A fitted model's guesses for materials that may not exist (not simulated directly):

[ML-DFT (r2SCAN)] MoSi on amorphous ZrO2 with 4.5 O/nm² between them (remark: a learned potential made the glass; this method failed a lab check): Φ_m,eff = 4.35 eV
[ML-r²SCAN+rVV10] non-crystalline (SiO2)0.795(Al2O3)0.09(B2O3)0.072(Na2O)0.042 (remark: a learned potential made the glass): volumetric mass density = 2.24 g/cm³
[ML-r²SCAN+rVV10 with HSE06 band edges] Si (110) (Fd-3m) with a SrTiN2 (001) (P4/nmm) overlayer, fit 2: VBO (film relative to the substrate) = -0.03 eV
[an ML model of a dielectric-dependent hybrid + SOC] junction between Ba0.5Ca0.5Zr0.25Sn0.75O3 and KNbxSb1−xO3 (x = 0.5) (substrate: BaTiO3(001)) (remark: this method failed a lab check): VBO (first layer relative to the second layer) = -0.26 eV